Estimated by a model fitted to DFT

Within ML-estimated HSE06, Be on Ga's site next to interstitial Ni in wurtzite GaN (P63mc) (remark: shallow levels aren't counted) is found to have a transition level above valence band (+1/0) of 1.62 eV.
The (Mg_Ti + Cl_i) complex in tetragonal SrTiO3 (I4/mcm) was studied in ML-predicted HSE06, where its binding energy (positive if they attract) (Mg_Ti(-2) + Cl_i(+1) → Mg_Ti–Cl_i(-1)) equals 0.44 eV.
Within estimated HSE06, the (Mo_Ga + Ti_Ga) complex in β-Ga2O3 is found to have a binding energy (positive if they attract) (Mo_Ga(0) + Ti_Ga(+1) → Mo_Ga–Ti_Ga(+1)) of 0.06 eV.
Within ML-estimated HSE06, interstitial Cu next to interstitial Cu in alpha-quartz SiO2 (P3221) is found to have a binding energy (positive if they attract) (Cu_i(+1) + Cu_i(+2) → Cu_i–Cu_i(+3)) of -1.39 eV.
The (Cl_i + O_i) complex in 4H-SiC was studied in estimated HSE06, where its binding energy (positive if they attract) (between neutral defects) equals 1.21 eV.
Within ML-predicted HSE06, Li on W's site next to Nb on W's site in 2H-WSe2 (P63/mmc) (remark: shallow levels aren't counted) is found to have a transition level below conduction band (-1/-2) of 0.7 eV.
Vanadium diffusing interstitially in Si (q=-1) was studied in estimated r2SCAN, where its migration barrier equals 1.37 eV.
The (Mo_Cu + Ni_i) complex in cuprite Cu2O was studied in estimated HSE06 (remark: shallow levels aren't counted), where its transition level above valence band (+1/0) equals 1.38 eV.
Within ML-HSE06, the (Be_Mo + Fe_Mo) complex in 2H-MoS2 is found to have a binding energy (positive if they attract) (Be_Mo(-2) + Fe_Mo(0) → Be_Mo–Fe_Mo(-2)) of -0.05 eV.
The (Fe_i + Ni_i) complex in cubic diamond (C) was studied in estimated HSE06, where its binding energy (positive if they attract) (Fe_i(0) + Ni_i(-1) → Fe_i–Ni_i(-1)) equals 1.87 eV.
Within ML-r2SCAN, He migration by the interstitial mechanism in CdTe (F-43m) (zinc-blende, charge 0) is found to have a migration barrier of 0.62 eV.
Cr diffusing interstitially in monoclinic ZrO2 (P21/c) (q=+1) was studied in ML-predicted r2SCAN, where its migration barrier equals 2.71 eV.